Machine-learning estimates, not calculations

{"compound": "m-hafnium oxide", "system": "nearest-neighbor La_Hf–Ni_i pair", "method": "estimated HSE06", "association energy (positive = bound) for (La_Hf-Ni_i)⁻¹ from La_Hf⁻¹ + Ni_i⁰ [eV]": 0.35}
{"compound": "beta-Ga2O3", "space_group": "C2/m", "system": "As on O's site next to Ba on Ga's site", "method": "ML-HSE06", "association energy (positive = bound) for (As_O-Ba_Ga)⁻² from As_O⁻¹ + Ba_Ga⁻¹ [eV]": -0.43}